Surrogate-model predictions

formula, theory, remark, work of separation per unit area [J/m²]
P4/nmm TaMoN(001) on P4/nmm BaHfN2(001), estimated r²SCAN+rVV10, this method failed a lab check: work of separation, 0.8
P-43n Ag3PO4(100) on C2/c Li3TaO4(001), estimated r²SCAN+rVV10, -, 1.2
monoclinic NbSb2(001) grown on monoclinic ScAl3N4(010) [wurtzite (11-20)], estimated r²SCAN+rVV10, this method failed a lab check: work of separation, 1.6
bcc Na(110) grown on hexagonal SrCuAs(10-10), estimated r²SCAN+rVV10, this method failed a lab check: work of separation, 0.6
tetragonal CoSn2(110) grown on SnSe(100) [Pnma], estimated r²SCAN+rVV10, this method failed a lab check: work of separation, 0.8
cubic MgAu(100) grown on cubic BaTe(100), estimated r²SCAN+rVV10, this method failed a lab check: work of separation, 0.9
trigonal Co2AlSi2(0001) grown on rhombohedral CdCl2(0001), estimated r²SCAN+rVV10, this method failed a lab check: work of separation, 0.3
cubic LaCd(100) grown on A15 Nb3Au(100), estimated r²SCAN+rVV10, -, 2.7
fcc Rh(111) grown on monoclinic Bi2In4S9(001), estimated r²SCAN+rVV10, this method failed a lab check: work of separation, 2
tetragonal WB(001) grown on hexagonal AuSn(10-11), estimated r²SCAN+rVV10, -, 2.1
monoclinic ZnWO4(110) grown on tetragonal Ba2ZnN2(110), estimated r²SCAN+rVV10, -, 1.7
tetragonal Zr3Te(110) grown on tetragonal LaCuOS(001), estimated r²SCAN+rVV10, this method failed a lab check: work of separation, 3.3